Estimates only: a machine-learned model predicted what each named method would give, and no value below is a calculation or measurement. Some random noise has been added.

Within ML-r2SCAN, the work of separation after relaxation for the Sr(111)/Al-ended Ti2AlC(0001) (211 MAX structure) interface after the addition of 1.3e15 atoms/cm² of H (remark: not checked against measurements) comes to 0.6 J/m².
The relaxed work of separation (cost per unit area of detaching the film, with the impurity on the more favourable face) that ML-r2SCAN assigns to an interface holding 4.8 Mg atoms per square nanometre between Ta(110) and YOF(0001) (rhombohedral oxyfluoride structure) (remark: not checked against measurements) is 0.85 J/m2.
Note on the interface between Pd(111) and baddeleyite-type HfO2(111) containing an amount of B equivalent to 1/2 ML (remark: not checked against measurements): work of separation (relaxed separated slabs minus the joined interface, per unit area, with the impurity on its preferred side) with ML-r2SCAN is 0.8 J/m².
At the ML-r2SCAN+rVV10 level, the relaxed separation energy per unit area for TaN(110) (rock salt structure) covered first with 1.1e15 atoms/cm² of S and then with Pb(001) (remark: this method has passed no lab check, and failed one on pairs that react) is 1.5 J/m².
Going by ML-r2SCAN, the relaxed work of separation for the Ni(111)-on-LaOBr(001) (matlockite structure) interface carrying 5.8e14 C atoms per square centimetre (remark: not checked against measurements) should be 0.1 J/m2.
